Values estimated by a neural network for possibly hypothetical materials (not first-principles results).

With ML-r2SCAN shifted to the HSE06 gap, we obtain for RbLuZnF6 (Cc) a long-wavelength limit of the optical refractive index n∞ of 1.44.